Surrogate-model predictions

Q: What does ML-estimated HSE06 give for substitutional Y on the Mg site immediately neighbouring the F interstitial in MgO [Fm-3m]?
A: The charge-neutral pair binding energy is 6.14 eV.

Task: estimate the estimated HSE06 result for the nearest-neighbour configuration of one Ba atom in place of a host Hf atom and Sn substituting for Hf in zircon-type HfSiO4.
Answer: E_B (neutral) 0.38 eV